According to ML-r²SCAN+rVV10, RhAl₃Ca₂O₈ (#227) has an electron band mass of 1.84 mₑ.
At the ML-r2SCAN meta-GGA level, Mg₂Er₄NaO₄F₉ (#36) shows an electron band mass of 0.55 mₑ.
At the ML-r2SCAN meta-GGA level, Na5MoO4N (Cmcm) shows an electron band mass of 3.4 mₑ.
At the ML-r2SCAN meta-GGA level, Cs4MgCl6 (R-3c) shows an electron band mass of 0.43 mₑ.
According to ML-r²SCAN+U+rVV10, BeTlBrCl₂ (#166) has an electron band mass of 0.66 mₑ.
At the ML-r2SCAN meta-GGA level, BiGdSr₄O₈ (#10) shows an electron band mass of 0.63 mₑ.
At the ML-r²SCAN+rVV10 level, ZnLiRbPo₂ (#119) shows an electron band mass of 0.118 mₑ.
According to ML-r²SCAN+U+rVV10, MnCa₂I₆ (#148) has an electron band mass of 1.90 mₑ.
At the ML-HSE06 with spin-orbit coupling where it matters, over all directions level, OsAsS (#4) shows an electron band mass of 1.25 mₑ.
According to ML-r2SCAN meta-GGA, Cr₂Ba₂CsH₁₁ (#139) has an electron band mass of 1.45 mₑ.
At the ML-r²SCAN+rVV10 level, C₃₀H₃₀N₂O₁₆Y₂ (#2) shows an electron band mass of 10.6 mₑ.
At the ML-r2SCAN meta-GGA level, HfSr₂₄S₇O₄₇ (#141) shows an electron band mass of 0.65 mₑ.